Estimated by a model fitted to DFT

the cubic Pt(100)/trigonal V6C5(0001) interface was studied in ML-predicted r²SCAN+rVV10, where its work of separation (WoS) equals 5.19 J/m^2.
Sc(0001) on Ga-ended Ti2GaC(0001) (211 MAX structure) was studied in ML-predicted r²SCAN+rVV10 (remark: this method has passed no lab check, and failed one on pairs that react), where its interfacial cleavage energy equals 3.41 J/m^2.
Within ML-predicted r²SCAN+rVV10, the monoclinic MoTe2(001)/orthorhombic Nb2B3(111) interface is found to have a work of separation (WoS) of 1.05 J/m^2.
Within ML-predicted r²SCAN+rVV10, the orthorhombic BaAg2(112)/monoclinic MoTe2(001) interface is found to have a work of separation (WoS) of 0.97 J/m^2.
NiAl(110) on V-ended V2AlC(0001) (211 MAX structure) was studied in ML-predicted r²SCAN+rVV10 (remark: this method has passed no lab check, and failed one on pairs that react), where its interfacial cleavage energy equals 4.42 J/m^2.
Within ML-predicted r²SCAN+rVV10, Fm-3m Be2C(111) on R-3m B6P(0001) is found to have a work of separation (WoS) of 1.88 J/m^2.
Pm-3m AuZn(111) on Pm-3m TiRe(111) was studied in ML-predicted r²SCAN+rVV10, where its work of separation (WoS) equals 4.38 J/m^2.
the cubic LaMg(100)/cubic YPd3(110) interface was studied in ML-predicted r²SCAN+rVV10, where its work of separation (WoS) equals 3.5 J/m^2.
Within ML-predicted r²SCAN+rVV10, the orthorhombic CaTi2O4(021)/tetragonal WSi2(001) interface is found to have a work of separation (WoS) of 3.07 J/m^2.
the cubic PrCd(111)/cubic ThN(111) interface was studied in ML-predicted r²SCAN+rVV10, where its work of separation (WoS) equals 2 J/m^2.
Within ML-predicted r²SCAN+rVV10, P42/mnm CrO2(101) on Pbam Ca2SnO4(111) (remark: this method failed a lab check: work of separation) is found to have a work of separation (WoS) of 1.66 J/m^2.
Within ML-predicted r²SCAN+rVV10, the cubic Mo(110)/rhombohedral NaInS2(10-11) interface (remark: this method failed a lab check: work of separation) is found to have a work of separation (WoS) of 2.13 J/m^2.